Machine-learning estimates, not calculations

[ML-HSE06] m-hafnia, Ca_Hf-N_i complex: association energy (isolated defects minus complex) for Ca_Hf²⁻ + N_i³⁻ ⇌ (Ca_Hf-N_i)⁵⁻ = -0.92 eV
[estimated HSE06] 4H-SiC [P63mc], vanadium (V, which isn't a vacancy) on C's site next to interstitial Ni: association energy (isolated defects minus complex) for vanadium_C⁺ + Ni_i⁰ ⇌ (vanadium_C-Ni_i)⁺ = 0.71 eV